Neural-network predictions for possibly hypothetical materials

According to ML-r2SCAN meta-GGA, F1 H3 Mg2 O3 in Pnma has an electron effective mass of 0.50 mₑ.
According to ML-r2SCAN+U, Zn2SiNi2Ru3O12 in C2/c has an electron effective mass of 4.9 mₑ.